Estimates for ideal, clean interfaces

Within ML-predicted r2SCAN+rVV10, Fm-3m Pt(110) on P-3m1 PtTe2(0001) is found to have a work per unit area to separate the interface into two free surfaces of 2.12 J m-2. Within ML-predicted r2SCAN+rVV10, TiN(001)/C-ended antiperovskite-structured Ti3AlC(111) (remark: this method has passed no lab check, and failed one on pairs that react) is found to have a reversible work per unit area to separate the interface into two free surfaces of 2.4 J m-2. Within ML-predicted r2SCAN+rVV10, Pm-3m HoHg(100) deposited on P-31m SrSb2O6(10-12) (remark: this method failed a lab check: work of separation) is found to have a work per unit area to separate the interface into two free surfaces of 3.73 J m-2. Pm-3m TiRu(100) deposited on P6/mmm SrPd5(10-10) was studied in ML-predicted r2SCAN+rVV10, where its work per unit area to separate the interface into two free surfaces equals 5.03 J m-2. Within ML-predicted r2SCAN+rVV10, P6/mmm BaAg5(11-21) deposited on P6/mmm YCu5(10-10) is found to have a work per unit area to separate the interface into two free surfaces of 1.87 J m-2. Fd-3m YPt2(111) deposited on Im-3m Fe(100) was studied in ML-predicted r2SCAN+rVV10, where its work per unit area to separate the interface into two free surfaces equals 3.27 J m-2. Im-3m Mo(100) deposited on Pm-3n V3Sn(100) was studied in ML-predicted r2SCAN+rVV10, where its work per unit area to separate the interface into two free surfaces equals 5.2 J m-2. P6/mmm YbSi2(10-11) deposited on Pmc21 InGaN2(100) [wurtzite (11-20)] was studied in ML-predicted r2SCAN+rVV10 (remark: this method failed a lab check: work of separation), where its work per unit area to separate the interface into two free surfaces equals 1.9 J m-2. Within ML-predicted r2SCAN+rVV10, P63/mmc V2AlC(0001) deposited on I4/mcm Mo5Si3(100) is found to have a work per unit area to separate the interface into two free surfaces of 5.06 J m-2. I41md NbAs(101) deposited on I41md NbP(103) was studied in ML-predicted r2SCAN+rVV10, where its work per unit area to separate the interface into two free surfaces equals 2.21 J m-2. Within ML-predicted r2SCAN+rVV10, I41md TaP(001) deposited on P63/mmc WSe2(0001) (remark: this method failed a lab check: work of separation) is found to have a work per unit area to separate the interface into two free surfaces of 1.58 J m-2. Within ML-predicted r2SCAN+rVV10, Cmcm Nb2B3(010) on Fm-3m Li2Te(110) (remark: this method failed a lab check: work of separation) is found to have a work per unit area to separate the interface into two free surfaces of 1.15 J m-2.